# Machine-learning estimates (not first-principles results)

| formula | space group | case | theory | remark | result |
|---|---|---|---|---|---|
| a-Si<sub>0.3</sub>Ga<sub>0.29</sub>Se<sub>0.23</sub>Te<sub>0.18</sub> | - | - | ML-r2SCAN with HSE06's shift | a learned potential made the glass; this method failed a lab check | predicted Tauc gap 1.22 eV |
| cubic GaTlO<sub>2</sub> | No. 227 | - | ML-r2SCAN+rVV10, averaged at 300 K | - | mean hole mass 1.86 mₑ |
| NaTaO<sub>3</sub>/SrGeO<sub>3</sub> heterojunction, coherently strained to (001)-oriented SrTiO<sub>3</sub> | - | - | an ML model of a dielectric-dependent hybrid with spin–orbit coupling | this method failed a lab check | hole barrier from the first layer into the second -0.50 eV |
| amorphous tantalum magnesium scandium yttrium oxynitride (Ta<sub>0.49</sub>Mg<sub>0.29</sub>Sc<sub>0.16</sub>Y<sub>0.06</sub>O<sub>1.684</sub>N<sub>0.107</sub>) | - | - | ML-r²SCAN | a learned potential made the glass | formation energy -2.94 eV/atom |
| orthorhombic TaTl<sub>2</sub>F<sub>7</sub> | No. 56 | - | ML-r²SCAN | - | electronic permittivity 2.82 |
| tetragonal Bi<sub>4</sub>Nb<sub>26</sub>Rb | No. 123 | - | ML-r²SCAN | - | shear modulus 25.8 GPa |
| monoclinic SnBi<sub>4</sub>S<sub>7</sub>(131) surface | No. 8 | from the bulk band edges | ML-r2SCAN+rVV10 | - | ionization potential 4.94 eV |
| In0.3125Al0.6875P/In0.6875Ga0.3125As0.0625P0.9375 on Sn(110) | - | - | ML-HSE06 with spin–orbit coupling | this method failed a lab check | electron barrier from the first layer into the second -0.33 eV |
| VSi<sub>2</sub> in contact with diamond (100) | - | - | ML-r²SCAN | - | interface energy 4.27 J/m² |
| a-B<sub>0.56</sub>Si<sub>0.19</sub>Te<sub>0.19</sub>In<sub>0.06</sub> | - | - | ML-r2SCAN+rVV10 | a learned potential made the glass | formation energy 0.09 eV/atom |
| a-TiHfO<sub>x</sub> (Ti:Hf = 68:32) | - | - | ML-r2SCAN+rVV10 | a learned potential made the glass | density 5.83 g/cm³ |
| monoclinic BiCeNa<sub>2</sub>S<sub>4</sub> | No. 10 | - | ML-HSE06 | - | predicted band gap 2.31 eV |
| orthorhombic Ca<sub>3</sub>GeO<sub>4</sub>Cl<sub>2</sub> | No. 62 | - | ML-r²SCAN | - | shear modulus 27.0 GPa |
| I41/a HfGeO4(001) on P-6m2 GaSe(0001) | - | - | ML-r2SCAN+rVV10 | this method failed a lab check | work of separation 0.30 J/m² |
| monoclinic C<sub>8</sub>H<sub>2</sub>O<sub>4</sub>Cl<sub>4</sub> | No. 14 | - | ML-r2SCAN+rVV10 | - | shear modulus 6.9 GPa |
| ZrB<sub>12</sub> in contact with GaAs (110) | - | - | ML-r2SCAN with HSE06 band edges | this method failed a lab check | electron barrier 0.39 eV |
| HfNb on top of a-Al<sub>2</sub>O<sub>3</sub>, with 2 interfacial O atoms per nm² | - | - | ML-r²SCAN | a learned potential made the glass; this method failed a lab check | effective work function 3.73 eV |
| amorphous Si82Al18 oxynitride with 76% N | - | - | ML-r2SCAN+rVV10 | a learned potential made the glass | Young's modulus 218 GPa |
| C-type Er<sub>2</sub>Si<sub>2</sub>O<sub>7</sub> | - | - | ML-r²SCAN | - | mean lattice thermal conductivity with one isotope of each element at 300 K by the Boltzmann equation in r2SCAN 8.8 W/(m K) |
| orthorhombic MoZrMgBa<sub>3</sub>O<sub>9</sub> | No. 36 | - | ML-r²SCAN | - | bulk modulus 114 GPa |
| triclinic ScLiNaRbBr<sub>3</sub>F<sub>3</sub> | No. 2 | - | ML-r2SCAN+rVV10 | - | hole mass 3.6 m_e |
| tetragonal Y<sub>3</sub>CaSi<sub>8</sub> | No. 115 | - | ML-r²SCAN | - | resistivity at 300 K 28.9 μΩ cm |
| orthorhombic ZrMnO<sub>4</sub> | No. 65 | - | ML-r2SCAN, with HSE06's ε∞ | - | static dielectric constant 34.5 |
| potassium lutetium double phosphate | #11 | - | ML-r²SCAN | - | shear modulus 33.2 GPa |